magnesium metasilicate (No. 61), O_{i} defect by an ML model of the study of a defect (r2SCAN, against HSE06's band edges) (remark: further charges may be stable) → defect formation energy for a midgap Fermi level, minimized over the allowed atomic chemical potentials 2.73 eV
amorphous titanium scandium oxynitride (Sc/(Ti+Sc) = 0.2, N/(N+O) = 0.37) by ML-r2SCAN+rVV10 (remark: a learned potential made the glass) → Young's modulus 156 GPa
K2AgFeO3 (No. 5), at 300 K by ML-DFT-r2SCAN → isotope-pure lattice thermal conductivity (LTC) 1.32 W/(m K)
La4Mn6Sn2Pd3Pt5 (P1) by ML-DFT-HSE06 → estimated bandgap 0.00 eV
Ba3Ge2As4(010) (No. 14), from the bulk band edges by ML-DFT-r2SCAN → ionization potential (IP) 3.70 eV
amorphous Sb27In23Te50 by ML-r2SCAN+rVV10 (remark: a learned potential made the glass) → formation energy -0.12 eV atom⁻¹
CdLa2P2Te (No. 44) by ML-r2SCAN+rVV10 → estimated bandgap 0.87 eV
a-SiO2/a-HfO2 (oxide layer: 75% Ag + 25% C) by ML-DFT-r2SCAN (remark: a learned potential made the glass; this method failed a lab check; the HfO2 is largely crystalline) → Vth shift -0.923 V
Mo(110) (Im-3m)/AgCuS(001) (Cmcm) interface by ML-r2SCAN+rVV10 with HSE06 band edges (remark: this method failed a lab check) → Schottky barrier Φn 0.72 eV
a-Ta0.61Ga0.3Ge0.09O2.16 by ML-r2SCAN+rVV10 (remark: a learned potential made the glass) → Young's modulus 86 GPa
a-P0.57Nb0.43O2.5 by ML-DFT-r2SCAN (remark: a learned potential made the glass) → static k value 12.1
Pt(001) on Al2SiO5(101) (andalusite structure) by ML-r2SCAN+rVV10 with HSE06 band edges → Schottky barrier Φn 3.63 eV